These calculated values have been blurred a little, so none is exact

With approximate HSE06, we obtain for a lanthanum atom occupying a hafnium lattice site neighboring copper in an interstitial position in monoclinic HfO₂ a (+/0) defect level above the top of the valence band of 2.75 eV.